## C13H10CuN2O4 [#2]
ML-r2SCAN+rVV10 shifted to the HSE06 gap results
refractive index in the long-wavelength limit: 1.76

## AgSbO3 [R3m]
ML-r2SCAN shifted to the HSE06 gap results
refractive index in the long-wavelength limit: 2.11